compound & symmetry & case & method & remark & result \\
\hline
film of D8m W$_{5}$Si$_{3}$(101) on hexagonal WS$_{2}$(0001) & - & - & ML-r2SCAN+rVV10 & this method failed a lab check & separation work 1.03 J/m2 \\
tetragonal TbSc$_{2}$Cd$_{6}$S$_{3}$ & I4/m & - & ML-DFT-r2SCAN & 4f levels left out & predicted VBM–CBM gap 0.00 eV \\
orthorhombic Ag$_{2}$BaSiS$_{4}$ & P2$_{1}$2$_{1}$2$_{1}$ & - & ML-HSE06 with spin-orbit coupling where it matters, over all directions & - & m$_{e}$* 0.31 m_e \\
amorphous Ga53Sc26Y14Ti7 oxide & - & - & ML-DFT-HSE06 & a learned potential made the glass & predicted E$_{g}$ including tail states 4.62 eV \\
Sr9Cu2Zn4O14 & C2/m & Be on Sr's site & ML-DFT-HSE06 & further charges may be stable & (0/−) defect level above the top of the valence band 3.54 eV \\
amorphous In35Se65 & - & - & ML-r2SCAN+rVV10 & a learned potential made the glass & mass per unit volume 5.43 g/cc \\
Pa-3 PtP2(110) on F-43m ScNiSb(110) & - & - & ML-r2SCAN+rVV10 with HSE06 band edges & - & valence band discontinuity ΔE$_{v}$ (positive if higher in PtP$_{2}$) -0.72 eV \\
Ti$_{2}$CCl$_{2}$ contact to monolayer BiOBr & - & - & ML-r2SCAN+rVV10 with HSE06 band edges & this method failed a lab check & barrier height Φ$_{Bn}$ -0.09 eV \\
LiAlS2 & I-42d & (211) surface & ML-DFT-r2SCAN & - & specific surface energy 0.82 J/m2 \\
triclinic Ge$_{15}$H$_{13}$NO$_{5}$ & P1 & - & ML-DFT-HSE06 & - & predicted VBM–CBM gap 2.27 eV \\
KTaO3/K0.5Ag0.5NbO3 on Sr0.5Pb0.5Zr0.25Sn0.75O3(001) & - & - & an ML model of a dielectric-dependent hybrid+SOC & this method failed a lab check & valence band discontinuity ΔE$_{v}$ (positive if higher in KTaO$_{3}$) -0.33 eV \\
tetragonal YSc$_{2}$Mg$_{5}$ & I4/mmm & - & ML-DFT-r2SCAN & - & predicted VBM–CBM gap 0.00 eV \\